Estimates, from a fitted model

Columns: ML-estimated compression modulus [GPa]; ML-estimated highest optical phonon frequency [wavenumbers]; ML-estimated melting point [K]; ML-estimated thermal conductivity λ [W/(m K)]
Cd2SO3, 72 850 1197 2.25
In₁₂Nb (Fm3̄m), 48.3 160 561 17.5
Ru₂N₂, 304 520 1771 49.5
Cd₀.₁Mn₀.₉Cr₂O₄, 201 670 2276 7.3
V₅Te₄, 55 280 1603 3.41
AgIn, 68 150 666 68
Hf₃.₉₂Ti₀.₀₈Si₃, 151 430 2548 15.8
Y2FeO4, 142 660 2127 3.56
VTe₀.₄Se₀.₆, 77 270 1802 3.71
TiSrCO₅, 90 1600 1383 2.10
Os3N, 378 470 2129 34.8
Ba2Ho(CuO2)4, 109 620 1578 3.72
TlKO₂, 84 440 1383 3.19
CoBaGe₃ (I4mm), 70 250 1201 17.6
GdAlS3, 78 440 1528 1.29
Mn9CuMo4, 171 330 1621 8.0